Values estimated by a neural network for known or invented materials

Crystal & Symmetry & Method & RI at 589 nm (polarization ⊥ c) \\
\hline
rhombohedral Na$_{2}$CaPbCl$_{6}$ & R3 & ML-r2SCAN+rVV10 shifted to the HSE06 gap & 1.8 \\
rhombohedral LaCa$_{3}$Bi$_{3}$ & R-3 & ML-r2SCAN shifted to the HSE06 gap+SOC & 3.8 \\
TaRu(PO4)3 & R3c & ML-r2SCAN shifted to the HSE06 gap & 2.0 \\
rhombohedral YZn$_{8}$Co$_{15}$S$_{32}$ & R-3m & ML-r2SCAN shifted to the HSE06 gap & 3.8 \\
BaSr2MgSi2O8 & P-3m1 & ML-r2SCAN shifted to the HSE06 gap & 1.8 \\
tetragonal Ba$_{3}$P$_{2}$ & I-42d & ML-r2SCAN+rVV10 shifted to the HSE06 gap & 3.5 \\
rhombohedral Li$_{2}$GeCdCl$_{6}$ & R3 & ML-r2SCAN shifted to the HSE06 gap+SOC & 2.0 \\
LaBiO3 & R3c & ML-r2SCAN shifted to the HSE06 gap & 2.3 \\
hexagonal La$_{3}$NbO$_{4}$Cl$_{6}$ & P6$_{3}$/m & ML-r2SCAN shifted to the HSE06 gap & 2.0 \\
tetragonal KSrAs & P4/nmm & ML-r2SCAN+rVV10 shifted to the HSE06 gap & 2.9 \\
Ba2TiMoO6 & #166 & ML-r2SCAN+U shifted to the HSE06 gap & 2.4 \\
tetragonal GdTiCd$_{2}$Au$_{3}$O$_{10}$ & P4$_{3}$22 & ML-r2SCAN+U shifted to the HSE06 gap & 2.4 \\
trigonal LaInWO$_{6}$ & P-31c & ML-r2SCAN shifted to the HSE06 gap & 2.2 \\
tetragonal GeInO$_{4}$ & I-4 & ML-r2SCAN+U shifted to the HSE06 gap & 1.7 \\
tetragonal Li$_{2}$Ag$_{2}$SnS$_{4}$ & I-42m & ML-r2SCAN shifted to the HSE06 gap & 2.5 \\
tetragonal LiTlSnO$_{4}$ & I4mm & ML-r2SCAN shifted to the HSE06 gap+SOC & 2.2 \\
rhombohedral SrMg(SO$_{4}$)$_{2}$ & R-3 & ML-r2SCAN shifted to the HSE06 gap & 1.6 \\
KRbI2 & R-3m & ML-r2SCAN shifted to the HSE06 gap+SOC & 1.7 \\
rhombohedral RbCeSeS & R3m & ML-r2SCAN+rVV10 shifted to the HSE06 gap & 2.2 \\
MgCd2ZnS4 & I-4 & ML-r2SCAN shifted to the HSE06 gap+SOC & 2.4 \\
trigonal AgV$_{2}$AsS$_{8}$ & P-3m1 & ML-r2SCAN shifted to the HSE06 gap & 3.4 \\
rhombohedral SrNd$_{2}$In$_{2}$O$_{7}$ & R32 & ML-r2SCAN shifted to the HSE06 gap & 2.0 \\
rhombohedral RbPaCl$_{6}$ & R-3m & ML-r2SCAN+rVV10 shifted to the HSE06 gap & 1.8 \\
trigonal Na$_{3}$Mg$_{6}$FeCo$_{2}$H$_{24}$ & P-3m1 & ML-r2SCAN shifted to the HSE06 gap & 1.8 \\
rhombohedral Cs$_{4}$ZnSb$_{2}$ & R-3m & ML-r2SCAN+rVV10 shifted to the HSE06 gap & 2.6 \\
trigonal SrCd$_{2}$P$_{2}$ & P-3m1 & ML-r2SCAN+rVV10 shifted to the HSE06 gap & 3.6 \\
FrRb3LaCdI9 & P-31c & ML-r2SCAN+rVV10 shifted to the HSE06 gap & 1.9 \\
PbBi6S10 & R-3m & ML-r2SCAN+rVV10 shifted to the HSE06 gap & 4.6 \\
InAgCdCl6 & P-31c & ML-r2SCAN+U shifted to the HSE06 gap & 1.9 \\
rhombohedral Tl$_{3}$Np$_{3}$HfSe$_{8}$ & R-3m & ML-r2SCAN+rVV10 shifted to the HSE06 gap & 3.4 \\
trigonal BaSn$_{2}$TePt$_{5}$O$_{18}$ & P312 & ML-r2SCAN shifted to the HSE06 gap & 2.3 \\
CoZrTaO6 & #102 & ML-r2SCAN+U shifted to the HSE06 gap & 2.3 \\